These calculated values have been blurred a little, so none is exact

1. cassiterite (O$_2$Sn), F atom occupying an O lattice site complexed with a F atom occupying an O lattice site: approximate HSE06 association energy (Fermi level in the middle of the gap, energy cost of separating the pair) -0.15 eV